# A fitted model's guesses for known or invented materials (not calculations)

C1 Pb1 Ti3 (space group Pm-3m) by ML-r2SCAN → transverse wave speed cT 3.06 km s⁻¹
Ga3 Ge1 Ta2 (space group Amm2) by ML-r2SCAN → transverse wave speed cT 2.95 km s⁻¹